amorphous Sc37.6La2.4O60 | ML-r2SCAN with HSE06's shift (remark: a learned potential made the glass; this method failed a lab check) | estimated E_g (Tauc): 5.37 eV
Ta5B6/ZnSe(001) interface | ML-DFT-r2SCAN | interfacial energy per unit area (γ_int): 1.71 J/m²